Estimates for ideal, clean interfaces

When Pm-3m YAg(110) on top of Cmcm ScSi(010) is calculated with ML-estimated r2SCAN+rVV10, the separation work is 1.92 J m-2. We ran ML-estimated r2SCAN+rVV10 on Fm-3m Al(110) on top of Pnma Sb$_2$Se$_3$(101) (remark: this method failed a lab check: work of separation) and found that its separation work is 0.73 J m-2. When I4/mcm RbN3(001) on F-43m ZnTe(100) is calculated with ML-estimated r2SCAN+rVV10, the separation work is 0.9 J m-2. When I41md NbAs(103) on Pm-3m LaZn(110) is calculated with ML-estimated r2SCAN+rVV10, the separation work is 2.18 J m-2. When R-3m Sb(0001) on top of I4/mmm NbPd$_3$(101) is calculated with ML-estimated r2SCAN+rVV10, the separation work is 2.95 J m-2. When I4/mmm Pa(110) on top of Cmmm Ta$_5$B$_6$(010) is calculated with ML-estimated r2SCAN+rVV10, the separation work is 4.66 J m-2. We ran ML-estimated r2SCAN+rVV10 on Cmc2$_1$ MoP$_2$(111) on top of Pm-3m YbHg(111) and found that its separation work is 2.04 J m-2. When I4$_1$/amd Sn(100) on top of C2/c Ba$_2$ZnO$_3$(010) is calculated with ML-estimated r2SCAN+rVV10 (remark: this method failed a lab check: work of separation), the separation work is 0.48 J m-2.